Machine-learning estimates, not calculations

P63/mmc Na3P(0001) on Fm-3m MgO(100) by ML-estimated r2SCAN+rVV10 => work of separation 0.4 J/m²
I4/mmm HfH2(101) on Pnnm RuP2(010) by ML-estimated r2SCAN+rVV10 (remark: this method failed a lab check: work of separation) => work of separation 2.6 J/m²
I4/mmm SrGa<sub>4</sub>(101)/I4<sub>1</sub>/amd tin(100) by ML-estimated r2SCAN+rVV10 => work of separation 1.1 J/m²
O-terminated PtCoO<sub>2</sub>(0001) (delafossite type)/iron(110) interface by ML-estimated r2SCAN+rVV10 (remark: this method has passed no lab check, and failed one on pairs that react) => work of separation 4.1 J/m²
I-42d copper gallium sulfide (101)/Pna2<sub>1</sub> cadmium diphosphide (110) by ML-estimated r2SCAN+rVV10 => work of separation 1.1 J/m²
Fm-3m scandium monosulfide (100)/Fm-3m lithium fluoride (100) by ML-estimated r2SCAN+rVV10 (remark: this method failed a lab check: work of separation) => work of separation 0.3 J/m²
P3<sub>1</sub>21 IrGe<sub>4</sub>(10-10)/Fddd titanium digermanide (111) by ML-estimated r2SCAN+rVV10 => work of separation 2 J/m²
P6<sub>3</sub>/mmc Zr<sub>3</sub>Al<sub>3</sub>C<sub>5</sub>(0001)/Fm-3m aluminum(110) by ML-estimated r2SCAN+rVV10 => work of separation 1.9 J/m²
lanthanum scandate (001) (orthorhombic perovskite type)/zirconium(0001) interface by ML-estimated r2SCAN+rVV10 (remark: this method failed a lab check: a work of adhesion's change between two substrates) => work of separation 2.1 J/m²
Cmcm BaPd(111)/P6/mmm hafnium diboride (11-20) by ML-estimated r2SCAN+rVV10 => work of separation 2.4 J/m²
P42/mnm SnO2(101) on I-4 InPS4(100) by ML-estimated r2SCAN+rVV10 => work of separation 0.7 J/m²
P6<sub>3</sub>/mmc Pt<sub>2</sub>B(0001)/Fm-3m diiridium phosphide (111) by ML-estimated r2SCAN+rVV10 => work of separation 3.6 J/m²
P2<sub>1</sub>/m Pt<sub>6</sub>Si<sub>5</sub>(001)/P6<sub>3</sub>/mmc molybdenum ditelluride (0001) by ML-estimated r2SCAN+rVV10 (remark: this method failed a lab check: work of separation) => work of separation 1.2 J/m²
P6<sub>3</sub>/mmc ruthenium(0001)/Pn-3m SiC<sub>2</sub>N<sub>4</sub>(100) by ML-estimated r2SCAN+rVV10 (remark: this method failed a lab check: work of separation) => work of separation 1.1 J/m²
P-3m1 tantalum hemicarbide (10-10)/P2<sub>1</sub>2<sub>1</sub>2<sub>1</sub> germanium difluoride (101) by ML-estimated r2SCAN+rVV10 (remark: this method failed a lab check: work of separation) => work of separation 3 J/m²
P-31c Ti<sub>6</sub>O(0001)/Pm-3m Cu<sub>3</sub>Au(111) by ML-estimated r2SCAN+rVV10 => work of separation 4 J/m²
P6<sub>3</sub>/m lanthanum bromide (10-10)/F-43m cadmium telluride (111)B by ML-estimated r2SCAN+rVV10 => work of separation 0.3 J/m²
R-3m thallium antimony telluride (0001)/R-3m RbHoS<sub>2</sub>(10-14) by ML-estimated r2SCAN+rVV10 => work of separation 0.3 J/m²
Fm-3m zirconium nitride (100)/Pm-3m yttrium hexaboride (110) by ML-estimated r2SCAN+rVV10 => work of separation 2.3 J/m²
I4/mmm titanium hydride (101)/R-3 scandium chloride (0001) by ML-estimated r2SCAN+rVV10 (remark: this method failed a lab check: work of separation) => work of separation 0.2 J/m²
P6<sub>3</sub>/mmc chromium aluminum carbide (0001)/Cmcm CsCuO(110) by ML-estimated r2SCAN+rVV10 (remark: this method failed a lab check: work of separation) => work of separation 0.7 J/m²
Cmcm Gd<sub>3</sub>NbO<sub>7</sub>(010)/Fm-3m strontium telluride (100) by ML-estimated r2SCAN+rVV10 => work of separation 0.5 J/m²
R-3 sodium bismuthate (0001)/P4<sub>2</sub>/mnm zinc fluoride (101) by ML-estimated r2SCAN+rVV10 => work of separation 0.4 J/m²
P6<sub>3</sub>/mmc rhodium monotelluride (10-10)/P6<sub>3</sub>mc zinc sulfide (10-10) by ML-estimated r2SCAN+rVV10 (remark: this method failed a lab check: work of separation) => work of separation 0.4 J/m²
P6<sub>2</sub>22 tantalum digermanide (10-11)/P4/mmm platinum manganese (110) by ML-estimated r2SCAN+rVV10 => work of separation 3 J/m²
Fm-3m dysprosium dihydride (110)/Cmc2<sub>1</sub> Zn<sub>2</sub>PN<sub>3</sub>(100) by ML-estimated r2SCAN+rVV10 (remark: this method failed a lab check: work of separation) => work of separation 1.6 J/m²
Pbam Ru<sub>5</sub>Si<sub>3</sub>(010)/Cmcm silver copper sulfide (110) by ML-estimated r2SCAN+rVV10 (remark: this method failed a lab check: work of separation) => work of separation 2.5 J/m²
R32 trinickel diselenide (01-12)/Pm-3m SrMg(110) by ML-estimated r2SCAN+rVV10 => work of separation 2 J/m²
Pnma lanthanum gallate (110)/Pnma lanthanum rhodate (110) by ML-estimated r2SCAN+rVV10 => work of separation 2 J/m²
magnesium fluoride (101) (rutile type)/molybdenum(110) interface by ML-estimated r2SCAN+rVV10 (remark: this method failed a lab check: a work of adhesion's change between two substrates) => work of separation 0.9 J/m²
Pnma MoGe2(101) on Pbcn MgTe2O5(001) by ML-estimated r2SCAN+rVV10 (remark: this method failed a lab check: work of separation) => work of separation 1 J/m²
I4/mcm Pt<sub>3</sub>Ge(211)/Fd-3m LaRh<sub>2</sub>(111) by ML-estimated r2SCAN+rVV10 => work of separation 3.4 J/m²